| Formula | Space group | Functional | Debye temperature (Θ_D) [K] |
|---|---|---|---|
| Sc2B | P-6m2 | ML-r2SCAN | 533 |
| Hf9Sc4Cr4Ga | P63/mmc | ML-r2SCAN | 291 |
| Nb2AuGeC | P4/mmm | ML-r2SCAN | 345 |
| Sr2CaBN3 | P4/mmm | ML-r2SCAN | 334 |
| Ag2MnSnF6 | P21/c | ML-r2SCAN+U | 219 |
| Au3ZnAl3 | C2/m | ML-r2SCAN | 224 |
| Li2VTeO6 | Pnn2 | ML-r2SCAN | 573 |
| BaCa(O2)2 | P-1 | ML-r2SCAN | 388 |
| PrNdTe2 | P63mc | ML-r2SCAN+rVV10 | 220 |
| Ba3SrN2F2 | Cm | ML-r2SCAN | 239 |
| WAs4O12 | P21 | ML-r2SCAN+U | 329 |
| AlPd2 | P6/mmm | ML-r2SCAN | 343 |